Predictions of a model fitted to DFT (not first-principles results):

CuZnSi₂O₆ [C2/c]
functional: ML-r2SCAN meta-GGA
mean electron effective mass: 18.5 m_e

Ba₃CeMn₃Tl₃Br₁₈ [P1̄]
functional: ML-r2SCAN+U+rVV10
mean electron effective mass: 37 m_e

Li₈Ca₃Sn₂As₂P₄ [P3̄m1]
functional: ML-r2SCAN, without spin-orbit coupling, over all directions
mean electron effective mass: 0.34 m_e

Au₂ScO₃ [P2₁2₁2₁]
functional: ML-r2SCAN, without spin-orbit coupling, over all directions
mean electron effective mass: 2.12 m_e

BaPtSeO₆ [P312]
functional: ML-r2SCAN meta-GGA
mean electron effective mass: 1.56 m_e

C₁₁H₅Nb₃O₄ [P1̄]
functional: ML-r2SCAN+rVV10
mean electron effective mass: 5.4 m_e

Cs₂MoBr₅Cl [Fmm2]
functional: ML-r2SCAN+U+rVV10
mean electron effective mass: 2.21 m_e

K₂RbGa₃Se₆ [P4/mbm]
functional: ML-r2SCAN+rVV10
mean electron effective mass: 0.39 m_e

C₈H₁₂O₄S [P2₁]
functional: ML-r2SCAN+rVV10
mean electron effective mass: 5.4 m_e

Na₆HgS₄ [P6₃mc]
functional: ML-r2SCAN+rVV10
mean electron effective mass: 0.32 m_e

Gd₁₅Y₉UCdO₄₀ [C2]
functional: ML-r2SCAN+U
mean electron effective mass: 24.1 m_e

CsScGeS3 [P21/m]
functional: ML-r2SCAN+rVV10
mean electron effective mass: 0.56 m_e

K₅BiO [Immm]
functional: ML-r2SCAN+rVV10
mean electron effective mass: 0.159 m_e

Cs₂MnCu₅ReF₁₈ [I4̄]
functional: ML-r2SCAN meta-GGA
mean electron effective mass: 8.3 m_e

Ag₄H₇C₁₂N₅ClF₇ [P1̄]
functional: ML-r2SCAN+rVV10
mean electron effective mass: 2.9 m_e

Cs₄ZnBi₂ [C222₁]
functional: ML-r2SCAN+rVV10
mean electron effective mass: 0.230 m_e

CaLa₃UNb₃Br₄O₁₃ [C2/m]
functional: ML-r2SCAN+rVV10
mean electron effective mass: 4.0 m_e

Gd3ONTe2 [Pnma]
functional: ML-r2SCAN meta-GGA
mean electron effective mass: 1.28 m_e

CaVF₆ [R3̄]
functional: ML-r2SCAN+rVV10
mean electron effective mass: 16.1 m_e

La4Th2Se5S5 [P-1]
functional: ML-r2SCAN meta-GGA
mean electron effective mass: 1.31 m_e

Cu₄PtO₅ [P2/m]
functional: ML-r2SCAN meta-GGA
mean electron effective mass: 2.51 m_e

LiC4O2Cl2 [P21/c]
functional: ML-r2SCAN+rVV10
mean electron effective mass: 4.0 m_e

Gd₂SbBO₆ [P1̄]
functional: ML-r2SCAN meta-GGA
mean electron effective mass: 1.81 m_e

Li₂InTaTe₄ [P4̄2m]
functional: ML-r2SCAN+rVV10
mean electron effective mass: 1.04 m_e

BaSrHgAs₂ [Cmc2₁]
functional: ML-r2SCAN+rVV10
mean electron effective mass: 0.114 m_e

Sr3Cu2O6 [C2/c]
functional: ML-r2SCAN meta-GGA
mean electron effective mass: 3.4 m_e

NaLi₄Mg₂Cd₂P₉ [P2₁/c]
functional: ML-r2SCAN meta-GGA
mean electron effective mass: 0.60 m_e

CuMnWO5F [Pna21]
functional: ML-r2SCAN+U
mean electron effective mass: 3.3 m_e

C₁₄H₂₈CdN₂O₁₂W₂ [P1̄]
functional: ML-r2SCAN+rVV10
mean electron effective mass: 16.9 m_e

BaTiCrCu2O6 [P31m]
functional: ML-r2SCAN+U
mean electron effective mass: 2.9 m_e

C₉H₉F₂NO [P1̄]
functional: ML-r2SCAN+rVV10
mean electron effective mass: 5.9 m_e

Tl₂MnBr₆ [Fm3̄m]
functional: ML-r2SCAN+U+rVV10
mean electron effective mass: 0.67 m_e